These calculated values have been blurred a little, so none is exact

compound	space group	case	theory	remark	result
β-Ga2O3	C2/m	In replacing a Ga atom paired with N at an O site	approximate HSE06	In_Ga–N_O(+4) can rearrange into a lower defect; In_Ga–N_O(+4) has rearranged away from the named sites; In_Ga–N_O(+4) may not be converged; the host may rearrange around In_Ga–N_O(+4)	(+4/+1) level measured from the valence band maximum 1.01 eV
wurtzite AlN	P63mc	nearest-neighbor pair of a hydrogen atom at an interstitial site and a Zr_Al substitution	approximate HSE06	at or just beyond a band edge in HSE06	transition level above valence band (-1/-2) 5.87 eV
zinc-blende GaSb	-	silicon substituting for antimony next to an antimony vacancy	approximate HSE06	Si_Sb–v_Sb can rearrange into a lower defect	E(+2/0) − E_VBM 0.47 eV
ferroelectric orthorhombic HfO2	-	first-neighbour pair formed by Ti on the Hf sublattice and the Sc_Hf substitutional defect	approximate HSE06	the host may rearrange around Sc_Hf–Ti_Hf(+1); the host may rearrange around Sc_Hf–Ti_Hf(+2)	position of the +2/+1 level above the VBM 0.25 eV
4H-SiC	P63mc	B_Si-B_Si pair	approximate HSE06	the host may rearrange around B_Si–B_Si(+2); at or just beyond a band edge in HSE06	+2/0 ionization level above the VBM -0.11 eV
anatase TiO2	-	Y on the Ti sublattice and one Y atom in place of a host Ti atom on neighbouring sites	approximate HSE06	-	0/-1 charge-state transition energy above the VBM 0.74 eV
rhombohedral LaAlO3	-	single Mg atom replacing Al with Sr on the La sublattice as its nearest neighbour	approximate HSE06	the host may rearrange around Mg_Al–Sr_La(+2); the host may rearrange around Mg_Al–Sr_La(+1)	(+2/+1) level measured from the valence band maximum -0.22 eV
monoclinic ZrO2	P21/c	silicon in place of one zirconium atom paired with titanium substituting for zirconium	approximate HSE06	-	transition level above valence band (+1/0) 1.07 eV
h-BN	-	V_B vacancy paired with a H atom at an interstitial site	approximate HSE06	-	E(-1/-2) − E_VBM 3.46 eV
wurtzite GaN	-	1NN complex of the Fe-on-Ga substitution with a single B atom replacing Ga	approximate HSE06	-	(0/-1) level measured from the valence band maximum 3 eV
tetragonal SrTiO3	-	substitutional iron on the titanium sublattice next to a vacant oxygen site	approximate HSE06	sensitive to the host's soft mode; the perfect host can distort, which the reference lacks	transition level above valence band (+3/+2) -0.08 eV
wurtzite BeO	P63mc	Li on Be's site next to Li on Be's site	approximate HSE06	-	energy of the 0/-1 transition above the valence band top 0.38 eV
wurtzite ZnO	-	nearest-neighbour configuration of interstitial H and an extra H atom between lattice sites	approximate HSE06	-	ε(+2/0) referenced to the valence band edge 2.39 eV
α-Al2O3	-	N on O's site next to a vacancy of Al	approximate HSE06	N_O–v_Al(-4) may not be converged; N_O–v_Al can rearrange into a lower defect	transition level above valence band (-3/-4) 4.37 eV
cubic Sc2O3	Ia-3	interstitial H atom and one H atom in an interstitial position side by side	approximate HSE06	-	transition level above valence band (0/-2) 4.44 eV
bulk 2H-WSe2	-	nearest-neighbour pair of the O_Se substitutional defect and P occupying one Se site	approximate HSE06	at or just beyond a band edge in HSE06	transition level above valence band (+1/0) -0.05 eV